# Predictions of a model fitted to DFT for materials that may not exist (not first-principles results)

[an ML model of a learned potential] amorphous aluminum tantalum oxynitride (Al0.77Ta0.23O1.554N0.117): density = 4.50 g/cm³
[an ML model of a learned potential] amorphous Si0.4Mg0.31Al0.21Ti0.08Ox: density = 2.65 g/cm³
[an ML model of a learned potential] amorphous Mg0.59Al0.18Ta0.12Si0.11Ox: density = 3.87 g/cm³
[an ML model of a learned potential] amorphous La0.67Al0.25Si0.08Ox: density = 5.27 g/cm³
[an ML model of a learned potential] amorphous Se0.7Si0.17Sb0.13: density = 3.97 g/cm³
[an ML model of a learned potential] amorphous As88Al12 oxide: density = 3.41 g/cm³
[an ML model of a learned potential] amorphous Si79Sc16Ti5 oxynitride with 6% N: density = 2.45 g/cm³
[an ML model of a learned potential] amorphous Si0.43As0.25Ge0.23Ga0.09: density = 4.27 g/cm³
[an ML model of a learned potential] amorphous Al0.39Si0.36Mg0.19Ti0.06Ox: density = 2.63 g/cm³
[an ML model of a learned potential] amorphous La0.82Ti0.18Ox: density = 5.67 g/cm³
[an ML model of a learned potential] amorphous Al0.56Ta0.44Ox: density = 5.26 g/cm³
[an ML model of a learned potential] amorphous Sc0.5Si0.5Ox: density = 2.97 g/cm³